Surrogate-model predictions

ML-predicted r2SCAN+rVV10 gives Fm-3m Au(111) on C2/m CuAl(11-2) a work of separation of 2.68 J/m². ML-predicted r2SCAN+rVV10 gives CsCl-type TmTl(100) with a rhombohedral Ti2O3(0001) overlayer a work of separation of 2.9 J/m².